Rough figures, taken from calculations and perturbed at random

| Compound | Space group | Case | Functional | Remark | Result |
|---|---|---|---|---|---|
| YF3 | Pnma | Ar migration by the interstitial mechanism, orthorhombic, charge 0 | approximate r²SCAN | In r2SCAN another form that isn't compact lies up to 0.2 eV below the one that the barrier counts from | [0 1 0] migration barrier 0.41 eV |
| SiO2 (silicon dioxide) | P3221 | migration of the Be interstitial, α-quartz, charge state +2 | approximate HSE06 | - | [0 0 1] migration barrier 0.2 eV |
| ZrO2 (zirconium oxide) | P21/c | migration of the Mo interstitial, monoclinic, charge state +2, unpaired electrons: 2 | approximate r²SCAN | In HSE06 the form with 0 unpaired electrons is 0.13 eV lower, and its own barrier is 3.35 eV | [1 0 1] migration barrier 2.29 eV |
| SnO2 (stannic oxide) | P42/mnm | vacancy-mediated Ta diffusion on the Sn sublattice, rutile, charge state -3 | approximate r²SCAN | - | [0 0 1] migration barrier 3.76 eV |
| InGaAs2 | P-4m2 | migration of the Pd interstitial, ordered zinc-blende, charge state 0 | approximate HSE06 | - | migration barrier in the (0 0 1) plane 0.06 eV |
| Cu2O (dicopper oxide) | Pn-3m | migration of the Sn interstitial, cuprite, charge state 0 | approximate r²SCAN | The lowest form's or the saddle's largest moves, in the smaller cell and then in HSE06, add up to over 0.8 Å, so HSE06's value is less sure | migration barrier for 3D diffusion 0.92 eV |
| GaAs (gallium(III) arsenide) | F-43m | migration of the Cl interstitial, zinc-blende, charge state -1 | approximate r²SCAN | - | migration barrier for 3D diffusion 1.1 eV |
| CdTe (cadmium(II) telluride) | F-43m | migration of the Pd interstitial, zinc-blende, charge state 0 | approximate HSE06 | - | migration barrier for 3D diffusion 0.49 eV |
| Ti | P63/mmc | O migration by the interstitial mechanism, hcp | approximate r²SCAN | - | migration barrier for 3D diffusion 2.07 eV |
| HfZrO4 (hafnium zirconate) | Pc | migration of the Ag interstitial, ordered ferroelectric, charge state +1 | approximate r²SCAN | - | [1 0 0] migration barrier 1.28 eV |
| CoSi2 (cobalt disilicide) | Fm-3m | vacancy-mediated Al diffusion on the Co sublattice, fluorite-type | approximate r²SCAN | - | migration barrier for 3D diffusion 2.85 eV |
| GaN (gallium(III) nitride) | P63mc | migration of the In interstitial, wurtzite, charge state +3 | approximate r²SCAN | In r2SCAN a form with the displaced host atom further from the guest, or the host further rearranged, lies up to 0.3 eV below the lowest compact form | migration barrier in the (0 0 1) plane 1.07 eV |
| La2O3 (lanthanum(III) oxide) | P-3m1 | migration of the H interstitial, hexagonal, charge state +1 | approximate HSE06 | - | migration barrier in the (0 0 1) plane 0.65 eV |
| Ge (germanium) | Fd-3m | vacancy-mediated P diffusion on the Ge sublattice, diamond-cubic, charge state -2, unpaired electrons: 1 | approximate r²SCAN | At the lowest form or the saddle a carrier is only weakly bound, and spreads over much of the supercell | migration barrier for 3D diffusion 1.13 eV |
| GeO2 (germanium oxide) | P42/mnm | migration of the vanadium interstitial, rutile, charge state +2, unpaired electrons: 3 | approximate r²SCAN | - | [0 0 1] migration barrier 1.26 eV |
| CaF2 (calcium difluoride) | Fm-3m | vacancy-mediated Na diffusion on the Ca sublattice, fluorite-type, charge state -3 | approximate r²SCAN | The guest and the vacancy have formal charges of one sign, so they may repel, and be kept together only by the definition | migration barrier for 3D diffusion 2.19 eV |